These calculated values have been blurred a little, so none is exact

monoclinic ZrO2, Sr substituting for Zr adjacent to Al substituting for Zr; approximate HSE06 (remark: the host may rearrange around Al_Zr–Sr_Zr(-1); the host may rearrange around Sr_Zr(0)); fixed-charge binding energy (q = -1) 1.85 eV
α-Al2O3, La_Al-H_i pair; approximate HSE06 (remark: the host may rearrange around La_Al–H_i(+3)); association energy for La_Al(+2) + H_i(+1) → La_Al–H_i(+3) -0.23 eV
diamond (C), Ge_C-Mg_C pair; approximate HSE06; equilibrium binding energy at mid-gap 1.82 eV
wurtzite GaN, Mn at a Ga site beside As in place of one N atom; approximate HSE06; binding energy of the pair in charge state +1 1.1 eV
AlN, Zr(Al) diffusing via V(Al) [-2], wurtzite; approximate r2SCAN; migration enthalpy (in all three dimensions) 2.86 eV
TiO2 [I41/amd], diffusing Ta interstitials in charge state +5, anatase; approximate HSE06 (remark: In r2SCAN a form with the displaced host atom further from the guest, or the host further rearranged, lies up to 0.3 eV below the lowest compact form); activation energy for migration (in all three dimensions) 2.53 eV
monoclinic HfO2, Ca on the Hf site next to W in place of one Hf atom; approximate HSE06; binding energy (positive if they attract) (Fermi level at mid-gap) 1.17 eV
4H-SiC, 1NN complex of substitutional Be on the Si site with interstitial F; approximate HSE06 (remark: Be_Si–F_i can rearrange into a lower defect); fixed-charge binding energy for Be_Si(-2) + F_i(+1) → Be_Si–F_i(-1) 2.77 eV